However they are worded, all statements below give machine-learned estimates of the named method's results, not calculations or measurements. Some random noise has been added.

Question: For an interstitial Na atom attached to the Sn3V complex in germanium (remark: all defects neutral), what is the interstitial trapping energy in estimated HSE06? Answer: 0.9 eV.
Estimated r2SCAN+rVV10 predicts the relaxed work of separation for ZnO(10-10) (wurtzite structure) coated with Pt(001), with Zr at a dose of 8.4e14 cm^-2 at the boundary (remark: this method failed a lab check: a work of adhesion's change between two substrates) to be about 2.48 J/m2.
According to estimated HSE06, the total binding energy for a single InSb2V defect in Si (Fd-3m) (remark: all defects neutral) equals 5.12 eV.
Our estimated HSE06 estimate of the pair dissociation energy (energy needed to split the neutral pair into isolated neutral defects) for a single Sb atom replacing La paired with As occupying one O site at nearest-neighbour distance in hexagonal La2O3 is 2.8 eV.
For the Ti interstitial at the junction of Ag and Ge(111) (remark: an idealized interface), the dopant segregation energy (best interface site relative to the semiconductor interior, negative if the interface is preferred) at the estimated r2SCAN level of theory is -1.7 eV.
As for a defect pair in C (Fd-3m) with an interstitial Nb atom next to the Se_C substitutional defect, the defect-pair binding energy (all species neutral, positive for attraction) with estimated HSE06 comes out at 1.48 eV.
In estimated HSE06, the neutral binding energy (referenced to the two isolated neutral defects, positive if pairing is favoured) associated with Li occupying one Zn site as a nearest neighbour of the Al_i defect in zinc-blende ZnS is 3.90 eV.
Our estimated HSE06 estimate of the defect-pair binding energy (all species neutral, positive for attraction) for the nearest-neighbour pair of an extra Cr atom between lattice sites and substitutional Ge on the Ti site in TiO2 (P42/mnm) is 0.3 eV.
[estimated r2SCAN] The segregation energy (energy change on moving the dopant from inside the semiconductor to its most stable interface site) for the B_Ge substitutional defect placed at the Er3Si5-on-Ge(001) interface (remark: an idealized interface) is -0.47 eV.
Entry for the Al/SiGe(001) heterointerface hosting interstitial Cr (remark: an idealized interface): estimated r2SCAN segregation energy per atom (most stable interface position minus a position inside the semiconductor) = about -2.5 eV.
The estimated r2SCAN interface segregation energy (lowest-energy interface site minus semiconductor bulk site) for a single Mg atom replacing Si at the Si(110) face beneath a layer of VGe2 (CrSi2 type) (remark: an idealized interface) is -2.5 eV.
With estimated HSE06, the binding energy (separated minus paired, all defects neutral) for the first-neighbour pair formed by interstitial N and the Ti-on-Be substitution in BeO is 5.9 eV.
Entry for the 1NN complex of the Ni interstitial with the Ag_Si substitutional defect in SiGe (F-43m): estimated HSE06 pair binding energy (energy of the isolated neutral defects minus that of the neutral pair) = 1.30 eV.
